Neural-network predictions for possibly hypothetical materials (not first-principles results):

With ML-DFT-r2SCAN, we obtain for rhombohedral Sr2Mg2SnS3O15 [R3c] an estimated band gap volume deformation potential of -5.45 eV.

With ML-DFT-r2SCAN, we obtain for Y6MnGe2S14 [P3] an estimated band gap volume deformation potential of 0.40 eV.

Calculations on Pb4In4SeS12 [P1] with ML-DFT-r2SCAN yield an estimated band gap volume deformation potential of 1.49 eV.

With ML-r2SCAN+rVV10, we obtain for hexagonal CsIrICl3 [P-6m2] an estimated band gap volume deformation potential of -0.06 eV.

Calculations on monoclinic Ca2AsCl2 [C2/m] with ML-r2SCAN+rVV10 yield an estimated band gap volume deformation potential of 1.24 eV.

Calculations on monoclinic Sr5CdO6 [C2/m] with ML-DFT-r2SCAN yield an estimated band gap volume deformation potential of -5.47 eV.

Calculations on monoclinic Ti3O3N2 [Cm] with ML-DFT-r2SCAN yield an estimated band gap volume deformation potential of -0.52 eV.

Calculations on tetragonal manganese(II) metaphosphate [P4_2/mnm] with ML-r2SCAN+U yield an estimated band gap volume deformation potential of 2.47 eV.

Calculations on triclinic C22H12SrO8 [P-1] with ML-r2SCAN+rVV10 yield an estimated band gap volume deformation potential of 1.24 eV.

With ML-r2SCAN+U, we obtain for cubic ZrNbF6 [Fm-3m] an estimated band gap volume deformation potential of 2.46 eV.

Calculations on orthorhombic platinum(IV) fluoride [Cmmm] with ML-r2SCAN+rVV10 yield an estimated band gap volume deformation potential of -0.13 eV.

With ML-r2SCAN+rVV10, we obtain for monoclinic Pb3TiO8 [P2/c] an estimated band gap volume deformation potential of -4.26 eV.

Calculations on tetragonal Be3Te5 [P4_2/nnm] with ML-r2SCAN+rVV10 yield an estimated band gap volume deformation potential of 0.93 eV.

Calculations on rhombohedral NiSnCr2O6 [R3] with ML-r2SCAN+U yield an estimated band gap volume deformation potential of -2.10 eV.

With ML-r2SCAN+rVV10, we obtain for monoclinic Ag2CdGeS4 [Pc] an estimated band gap volume deformation potential of -1.91 eV.

With ML-r2SCAN+rVV10, we obtain for AgGaSiSe4 [I-4] an estimated band gap volume deformation potential of -3.09 eV.

With ML-r2SCAN+rVV10, we obtain for monoclinic C10H18CrN2O8 [P2_1/c] an estimated band gap volume deformation potential of 0.23 eV.

With ML-DFT-r2SCAN, we obtain for tetragonal ordered AlAs0.5P0.5 [I-42d] an estimated band gap volume deformation potential of 1.98 eV.

Calculations on monoclinic C6Li13CdNO9 [P2_1] with ML-r2SCAN+rVV10 yield an estimated band gap volume deformation potential of -0.01 eV.

With ML-r2SCAN+rVV10, we obtain for monoclinic Cu2TiSe3 [P2_1/m] an estimated band gap volume deformation potential of 1.16 eV.

With ML-DFT-r2SCAN, we obtain for Rb2Cr3O9(SO3) [P63] an estimated band gap volume deformation potential of -0.29 eV.

Calculations on rhombohedral SrLi9Ta3SnS3O24 [R3c] with ML-DFT-r2SCAN yield an estimated band gap volume deformation potential of -2.38 eV.

Calculations on monoclinic AgSbO5 [C2/c] with ML-r2SCAN+U yield an estimated band gap volume deformation potential of -1.54 eV.